Approximate values from a learned model for possibly hypothetical materials (not first-principles results)

compound; functional; remark; work per unit area to separate the interface into two free surfaces [J/m^2]
hexagonal LaSeF(10-10)/hexagonal BeSe(10-10) interface; ML-r²SCAN+rVV10; this method failed a lab check; 0.65